A fitted model's guesses for known or invented materials

Crystal; Method; Remark; Work of separation with slabs frozen at the interface geometry [J/m²]
crystalline AlTa on amorphous HfSiO4 with 7 O/nm² between them; ML-r²SCAN; a learned potential made the glass; 1.47
SiO₂ with an Y₃Pt overlayer; ML-r²SCAN; a learned potential made the glass; 3.08
ZrO₂ with a crystalline Mo₃HfC₄ overlayer; ML-r²SCAN; a learned potential made the glass; 1.83
IrHf on amorphous Al2O3; ML-r²SCAN; a learned potential made the glass; 3.19